Properties predicted by machine learning for possibly hypothetical materials (not simulated directly)

compound, symmetry, system, theory, remark, result
Ba3Mg21Ti4O32, Cmmm, (110) surface, ML-DFT (r2SCAN), -, surface energy 1.1 J/m²
MgPd₆Fe, "P4/mmm, no. 123", (001)-oriented surface, an ML model of the study of adsorption in HSE06 (starting from r²SCAN's structures), -, adsorption energy of CO by HSE06 -1.7 eV
BaAuF, F-43m, -, ML-DFT (r2SCAN), without LO-TO splitting, highest zone-center phonon 179 cm⁻¹
Sn(101)–single-layer Bi₂Te₃ interface, -, -, ML-r²SCAN+rVV10 with HSE06 band edges, this method failed a lab check, electron barrier -0.7 eV
Ni₄MgCu₃Se₁₂, "Im3̄, no. 204", -, ML-hybrid DFT (HSE06), -, predicted band gap 0.0 eV
LiGaSe2, I-42d, "Li vacancy, in the growth that favours it most", ML-r²SCAN+rVV10 with HSE06 band edges, further charges may be stable, formation energy with Fermi level in mid gap 0.1 eV
Zr₂SnO₆, "C2/c, no. 15", "O vacancy migration, ion charge: -2, path: the easiest", ML-HSE06 on a learned potential's paths, -, migration barrier 0.8 eV
Cd2BeTe3, P31, -, ML-r²SCAN+rVV10, -, mean lattice thermal conductivity with one isotope of each element at 300 K by the Boltzmann equation in r2SCAN 4 W/(m K)